Machine-learning estimates, not calculations

With ML-r2SCAN+rVV10, we obtain for P63/mmc NiSb(0001) covered by Pbcn Mo2C(101) a work of separation of 4.1 J/m2.
With ML-r2SCAN+rVV10, we obtain for Fm-3m LaTe(100) covered by Fm-3m LaMg3(111) a work of separation of 1.08 J/m2.
With ML-r2SCAN+rVV10, we obtain for Pnma YCuS2(001) covered by Fm-3m SnTe(111) a work of separation of 0.38 J/m2.
With ML-r2SCAN+rVV10, we obtain for P-62m CaAgAs(10-10) covered by I4/mmm Rb2HgO2(101) a work of separation of 1.24 J/m2.
Calculations on Im-3m W(100) on Pm-3m Pd3Sn(100) with ML-r2SCAN+rVV10 yield a work of separation of 4.67 J/m2.
Calculations on I4/mmm NbPd3(112) covered by I4/mcm CuAl2(110) with ML-r2SCAN+rVV10 yield a work of separation of 3.72 J/m2.
Calculations on Pmc21 ScAlN2(100) [wurtzite (11-20)] covered by P63/mmc TaS2(0001) with ML-r2SCAN+rVV10 (remark: this method failed a lab check: work of separation) yield a work of separation of 1.05 J/m2.
With ML-r2SCAN+rVV10, we obtain for Pm-3n Nb3Sn(100) covered by P6/mmm YGa2(0001) a work of separation of 2.87 J/m2.
Calculations on Fm-3m CoSi2(110) on P3121 Te(10-10) with ML-r2SCAN+rVV10 (remark: this method failed a lab check: work of separation) yield a work of separation of 1.13 J/m2.
Calculations on P212121 BaSiO3(001) covered by I4/mcm TiSb2(112) with ML-r2SCAN+rVV10 (remark: this method failed a lab check: work of separation) yield a work of separation of 1.2 J/m2.
Calculations on Pcca BiGaO3(001) covered by P6/mmm YB2(10-10) with ML-r2SCAN+rVV10 (remark: this method failed a lab check: work of separation) yield a work of separation of 2.13 J/m2.
Calculations on Fm-3m Cu(111) covered by Pm-3m SrTl(100) with ML-r2SCAN+rVV10 yield a work of separation of 1.97 J/m2.
Calculations on P-31m Ta2N(10-10) on Pna21 ZnGeN2(100) with ML-r2SCAN+rVV10 (remark: this method failed a lab check: work of separation) yield a work of separation of 3.36 J/m2.
Calculations on Pm-3m MgAu(110) covered by P4/mbm Hf3Si2(100) with ML-r2SCAN+rVV10 yield a work of separation of 2.4 J/m2.
Calculations on Pm-3m KMgF3(110) covered by P21/c Ba3As14(010) with ML-r2SCAN+rVV10 yield a work of separation of 0.45 J/m2.
Calculations on the WSi2(001)/Rh(001) interface with ML-r2SCAN+rVV10 (remark: this method has passed no lab check, and failed one on pairs that react) yield a work of separation of 5.58 J/m2.